Lu₂O₃ (100) [Ia3̄] with a BaAg₅ (112̄1) [P6/mmm] overlayer by ML-r2SCAN+rVV10 (remark: this method failed a lab check) → work of separation (WoS) 1.49 J/m^2